Surrogate-model predictions

| Crystal | Space group | System | Method | Association energy (positive if bound) for E_F = E_v + E_g/2 [eV] |
|---|---|---|---|---|
| α-Al2O3 | R-3c | Ca on Al's site next to P on Al's site | surrogate HSE06 | 1.24 |